Surrogate-model predictions

tetragonal ZnAl2Te4 (100) deposited on cubic SrF2 (110) | ML-predicted r2SCAN+rVV10 | work of separation 0.17 J/m²
I4/mmm TiGa3(001) on Pm-3m PbTiO3(110) | ML-predicted r2SCAN+rVV10 (remark: this method failed a lab check: work of separation) | work of separation 2.09 J/m²
cubic CoSi2 (111) deposited on tetragonal ZrO2 (101) | ML-predicted r2SCAN+rVV10 (remark: this method failed a lab check: work of separation) | work of separation 1.79 J/m²
tetragonal Pt2Si (101) deposited on cubic NaBr (100) | ML-predicted r2SCAN+rVV10 (remark: this method failed a lab check: work of separation) | work of separation 0.48 J/m²
Cu (111)/BeO (11−20) (wurtzite structure) | ML-predicted r2SCAN+rVV10 (remark: this method failed a lab check: a work of adhesion's change between two substrates) | work of separation 0.72 J/m²
hexagonal Pt2Ge (10-10) deposited on tetragonal Hf3Si2 (110) | ML-predicted r2SCAN+rVV10 | work of separation 4.97 J/m²
P63/mcm Zr5Al3C(10-10) on R-3m LiPb(11-20) | ML-predicted r2SCAN+rVV10 | work of separation 1.7 J/m²
Cu (111)/CaSnO3 (001) (orthorhombic perovskite structure) | ML-predicted r2SCAN+rVV10 (remark: this method failed a lab check: a work of adhesion's change between two substrates) | work of separation 1.45 J/m²
Fm-3m BaF2(110) on F-43m ScNiSb(110) | ML-predicted r2SCAN+rVV10 | work of separation 0.99 J/m²
rhombohedral CaCN2 (01-12) deposited on rhombohedral GeSb2Te4 (0001) | ML-predicted r2SCAN+rVV10 | work of separation 0.32 J/m²
tetragonal BaTe2 (100) deposited on orthorhombic Ca2Ge (100) | ML-predicted r2SCAN+rVV10 | work of separation 1.5 J/m²
cubic NiAl (110) deposited on cubic Nb (100) | ML-predicted r2SCAN+rVV10 | work of separation 3.47 J/m²
Pm-3m YPt3(100) on I4/mmm Hf3Te2(001) | ML-predicted r2SCAN+rVV10 | work of separation 1.44 J/m²
orthorhombic CuSe2 (101) deposited on trigonal Ag2F (01-11) | ML-predicted r2SCAN+rVV10 | work of separation 0.88 J/m²
cubic HoHg (111) deposited on rhombohedral CaCO3 (0001) | ML-predicted r2SCAN+rVV10 (remark: this method failed a lab check: work of separation) | work of separation 1.48 J/m²
P213 OsSi(110) on Pnna BiTaO4(110) | ML-predicted r2SCAN+rVV10 | work of separation 2.02 J/m²
hexagonal NbGe2 (10-10) deposited on trigonal SiO2 (10-11) | ML-predicted r2SCAN+rVV10 (remark: this method failed a lab check: work of separation) | work of separation 2.22 J/m²
trigonal Er2O2Se (01-11) deposited on cubic BaO (100) | ML-predicted r2SCAN+rVV10 | work of separation 0.73 J/m²
monoclinic MoO2 (010) deposited on rhombohedral Bi3Se4 (0001) | ML-predicted r2SCAN+rVV10 | work of separation 0.28 J/m²
cubic NdS (100) deposited on tetragonal Fe2B (101) | ML-predicted r2SCAN+rVV10 | work of separation 1.87 J/m²
cubic SrHg (100) deposited on cubic Ca (111) | ML-predicted r2SCAN+rVV10 | work of separation 1.46 J/m²
Pm-3m MgPd(111) on I4/m Hf5Te4(100) | ML-predicted r2SCAN+rVV10 | work of separation 1.67 J/m²
Rh (001)/MoO3 (100) (molybdite structure) | ML-predicted r2SCAN+rVV10 (remark: this method failed a lab check: a work of adhesion's change between two substrates) | work of separation 1.32 J/m²
cubic BaZrO3 (110) deposited on monoclinic As2Se3 (010) | ML-predicted r2SCAN+rVV10 | work of separation 0.6 J/m²